Machine-learning estimates, not calculations

In2O3 (Ia-3), Re migration by the interstitial mechanism, bixbyite, charge +2 | surrogate HSE06 | migration enthalpy 1.7 eV